## CuSi3Au10 (space group P2/m)
ML-r2SCAN results
cohesive energy E_c: 3.7 eV per atom

## TlAuS (space group Pmma)
ML-r2SCAN+rVV10 results
cohesive energy E_c: 3.3 eV per atom

## Hf35V5Si8 (space group P-62m)
ML-r2SCAN results
cohesive energy E_c: 6.3 eV per atom

## BaIn6Zn4 (space group P-6m2, No. 187)
ML-r2SCAN results
cohesive energy E_c: 2.2 eV per atom

## NiAl2S4 (space group P-3m1, No. 164)
ML-r2SCAN+rVV10 results
cohesive energy E_c: 4.5 eV per atom

## ScTi2Au9 (space group P4/mmm)
ML-r2SCAN results
cohesive energy E_c: 4.1 eV per atom

## Li2CaSn (space group Pmmn, No. 59)
ML-r2SCAN results
cohesive energy E_c: 2.6 eV per atom

## PdCo3Pt3Hf3 (space group P3, No. 143)
ML-r2SCAN results
cohesive energy E_c: 6.3 eV per atom